formula	symmetry	system	theory	remark	result
monoclinic In3AgS	P21/m	-	ML-r2SCAN+rVV10	-	daylight through a 10 nm film 20.7 %
monoclinic Ir9VSc2	P21/m	-	ML-DFT-r2SCAN	-	cohesive energy 7.05 eV/atom
rhombohedral MnLaSrBaSiHF4	R3m	-	ML-DFT-r2SCAN	-	Curie Weiss temperature -585 K
La8MnCo3Ni3PdC4	P-1	-	ML-DFT-r2SCAN	-	Poisson ratio 0.332
triclinic Ba3Se2O6Cl2	P1	-	ML-r2SCAN shifted to the HSE06 gap	-	birefringence at 589 nm 0.093
triclinic SnLiF6	P-1	300 K	ML-DFT-r2SCAN	-	lattice thermal conductivity in 100 nm grains 1.81 W/(m K)
amorphous Bi38Se62	-	-	ML-r2SCAN+rVV10	a learned potential made the glass	mean coordination 3.4
LaReIr3Si4	Cm	-	ML-DFT-r2SCAN	-	volume 16.3 Å³ per atom
orthorhombic C6H12Cl2SnSe2	Cmc21	-	ML-r2SCAN+rVV10 and r2SCAN	-	hole Frohlich coupling 3.9
tetragonal Zn5AgZr4	P4/mmm	-	ML-DFT-r2SCAN	-	width of hyperbolic range 0.000 eV
orthorhombic Se8Li7ClO	P212121	-	ML-r2SCAN+rVV10 shifted to the HSE06 gap	-	refractive index at 589 nm 2.62
monoclinic RhCuSe4	P2/m	-	ML-r2SCAN+rVV10	-	unscreened plasma energy of free electrons 2.59 eV
tetragonal Ga2Ru5	I-42m	-	ML-DFT-r2SCAN	probably metallic, and in good metals electrons carry most of the heat	minimum lattice thermal conductivity 1.19 W/(m K)
tetragonal Au8Ag12Ni15Cu5Y10	P-4m2	-	ML-DFT-r2SCAN	-	reflectance (633 nm) 62.0 %
monoclinic Ta3ScO9	P21/m	-	ML-GW (G0W0 from r2SCAN)	-	estimated least direct gap 5.27 eV
triclinic Ru8Bi4NaK3O24	P-1	-	ML-r2SCAN+U	-	vibrational free energy (1000 K) -245 meV/atom